Machine-learning estimates, not calculations

{"formula": "Ni₂B(101)/HfTe₂(0001) stack", "xc": "ML-predicted r²SCAN+rVV10", "interface separation energy [J m⁻²]": 1.1}
{"formula": "YZn(100)/Ba₂PbO₄(112) stack", "xc": "ML-predicted r²SCAN+rVV10", "remark": "this method failed a lab check: work of separation", "interface separation energy [J m⁻²]": 3.47}